Estimated by a model fitted to DFT

surrogate HSE06 gives substitutional W on the Hf sublattice beside K replacing a Hf atom in monoclinic HfO2 (P21/c) (remark: shallow levels aren't counted) a transition level below conduction band (-3/-4) of 0.02 eV.
estimated HSE06 gives the As_O-V_O pair in HfZrO4 (Pc) (an ordered alloy) (remark: shallow levels aren't counted) a ε(+1/0) measured down from the conduction band edge of 1.36 eV.
surrogate HSE06 predicts that the Se_Si-Mn_i complex in silicon (remark: shallow levels aren't counted) has a distance of the +1/0 level below the conduction band of 0.09 eV.